Surrogate-model predictions

Pm-3m TbZn(110) on P312 SrGeTeO6(0001) by estimated r2SCAN+rVV10 (remark: this method failed a lab check: work of separation) => W_sep 2 J m-2
Ir(100) on Hf(10-10) by estimated r2SCAN+rVV10 => W_sep 6.7 J m-2
Pt2Si(101) on RuSi(100) by estimated r2SCAN+rVV10 (remark: this method failed a lab check: work of separation) => W_sep 3.3 J m-2
V3Sb(111) on W2C(101) by estimated r2SCAN+rVV10 => W_sep 5.4 J m-2
Cr(110) in contact with HfSi2(111) (C49 structure) by estimated r2SCAN+rVV10 (remark: this method has passed no lab check, and failed one on pairs that react) => W_sep 4.2 J m-2
Pnma HfSi(001) on Fm-3m LaSb(100) by estimated r2SCAN+rVV10 => W_sep 1.4 J m-2
AlSb(110) on CaCrO4(100) by estimated r2SCAN+rVV10 => W_sep 0.9 J m-2
P63/mmc Cd(10-10) on Cm InGa3N4(010) [wurtzite (11-20)] by estimated r2SCAN+rVV10 (remark: this method failed a lab check: work of separation) => W_sep 1.3 J m-2
Fm-3m ThN(100) on Pnma SrHfO3(010) by estimated r2SCAN+rVV10 (remark: this method failed a lab check: work of separation) => W_sep 1.6 J m-2
Pm-3n V3Si(100) on C2 Ni5Ge3(100) by estimated r2SCAN+rVV10 => W_sep 5.4 J m-2
PaN(100) on MgAl2O4(100) by estimated r2SCAN+rVV10 (remark: this method failed a lab check: work of separation) => W_sep 2.2 J m-2
Ti2O(10-10) on TaB2(10-12) by estimated r2SCAN+rVV10 => W_sep 5.2 J m-2
VN(100) on Ba4Sb2O(001) by estimated r2SCAN+rVV10 (remark: this method failed a lab check: work of separation) => W_sep 0.7 J m-2
ZrSi2(021) on ilmenite-type CaSnO3(10-14) by estimated r2SCAN+rVV10 (remark: this method failed a lab check: work of separation) => W_sep 1.7 J m-2
TaN(10-10) [P-6m2] on PtIn2(110) by estimated r2SCAN+rVV10 => W_sep 1.3 J m-2
TaB2(10-11) on PrCd(110) by estimated r2SCAN+rVV10 => W_sep 2.5 J m-2
Be(10-10) on Mo2B(211) by estimated r2SCAN+rVV10 => W_sep 4.5 J m-2
YN(100) on Sr3BiN(100) by estimated r2SCAN+rVV10 => W_sep 0.7 J m-2
hexagonal NbN(10-10) on Ag2F(01-11) by estimated r2SCAN+rVV10 => W_sep 1.3 J m-2
TmIn3(100) on HgCdTe2(100) [zincblende (110)] by estimated r2SCAN+rVV10 (remark: this method failed a lab check: work of separation) => W_sep 1.1 J m-2
Pm-3m MgAg(110) on Pmn21 WTe2(001) by estimated r2SCAN+rVV10 => W_sep 0.7 J m-2
ZrS(001) on As2Te3(201) by estimated r2SCAN+rVV10 (remark: this method failed a lab check: work of separation) => W_sep 0.5 J m-2
Hf5Te4(110) on InSe(0001) [P63/mmc] by estimated r2SCAN+rVV10 (remark: this method failed a lab check: work of separation) => W_sep 0.5 J m-2
Rh2P(111) on trigonal La2O3(01-11) by estimated r2SCAN+rVV10 (remark: this method failed a lab check: work of separation) => W_sep 1.1 J m-2